MnHf3Te8 (P21) was studied in ML-r2SCAN+rVV10, where its formation energy from the elements equals -0.79 eV per atom.

the SrCa$_2$YCr$_2$S$_2$O$_{12}$(001) surface (P2$_1$, no. 4) was studied in ML-r2SCAN+U, where its ionization potential equals 4.18 eV.

Within ML-DFT-r2SCAN, a film of YSn$_3$ on β-Ga$_2$O$_3$ (001) is found to have a specific interfacial energy of -1.29 J m-2.

Within ML-DFT-r2SCAN, amorphous SiO$_2$-Al$_2$O$_3$-Y$_2$O$_3$ (molar ratio 85.1:11.5:3.4) (remark: a learned potential made the glass) is found to have a predicted E$_g$ including tail states of 4.82 eV.

FrKNbOF$_5$ (P-42m, no. 111) was studied in ML-DFT-r2SCAN, where its ion-clamped dielectric constant equals 2.19.

Substitutional Fe on the Ga site (Fe$_{Ga}$) in Sc$_2$Ga$_9$BN$_{12}$ (P-3, no. 147) was studied in ML-DFT-HSE06 (remark: further charges may be stable), where its transition level ε(+1/0) measured from the VBM equals 0.21 eV.

R-3m Sb(0001) on I4/mmm Sr2ZnN2(001) was studied in ML-r2SCAN+rVV10 with HSE06 band edges (remark: this method failed a lab check), where its φ$_{Bn}$ equals 1.19 eV.

CaLa$_2$Te$_4$ (I-42d, no. 122) was studied in ML-DFT-HSE06, where its predicted bandgap energy equals 1.84 eV.

Li$_2$PtAu$_2$O$_6$ (C2/m, no. 12) was studied in ML-DFT-r2SCAN, where its predicted bandgap energy equals 1.60 eV.

Within ML-DFT-r2SCAN, a neutral C vacancy in Al2C (P-31m) (C-rich) is found to have a defect formation enthalpy ΔH$_f$ of 1.93 eV.

La$_8$Zn$_2$Pb (C2/m, no. 12) was studied in ML-DFT-r2SCAN, where its formation energy from the elements equals -0.26 eV per atom.

Within ML-DFT-r2SCAN, Na$_3$Y$_2$InSe$_6$ (C2/m, no. 12) is found to have a shear modulus of 25.8 GPa.